Learned estimates of DFT results for materials that may not exist (not first-principles results).

LuTaO4 (space group I41/a), (001) surface by ML-DFT (r2SCAN) → filled surface states above valence top 0.282 eV
Sr2LaAlS5 (space group #36) by ML-DFT (r2SCAN) → highest phonon frequency 500 cm-1